Source of all values: a machine-learned model estimating the named method's output, not calculations or measurements. Some random noise has been added.

In ML-predicted HSE06, the binding energy (neutral pair relative to its separate neutral parts, positive if bound) associated with Bi on the Si sublattice and Sb at a site normally held by Si in adjacent positions in the SiGe, ordered as zinc blende (the real alloy is random) lattice is 0.3 eV.
Result for a complex of one vacancy and one Sb and one As on adjoining lattice sites in germanium, ML-predicted HSE06 level, full dissociation energy (cost of separating the cluster into a vacancy and individual dopants, all neutral): 3.2 eV.
Property: neutral-pair binding energy (positive when the pair is more stable than its separate neutral parts); system: the Fe_i defect in the first coordination shell of Ti at an interstitial site in germanium; ML-predicted HSE06 value: about 1.9 eV.
The entry for a complex of one O atom in place of a host Si atom and O at a site normally held by Si at nearest-neighbour separation in SiGe, ordered as zinc blende (the real alloy is random) records the ML-predicted HSE06 binding energy (energy released when two neutral defects form a neutral pair) as 1.0 eV.
For the total association energy (energy released when the vacancy and all dopants come together, all species neutral) for a vacancy whose nearest neighbours include one S and one B in silicon, the ML-predicted HSE06 value is about 3.3 eV.
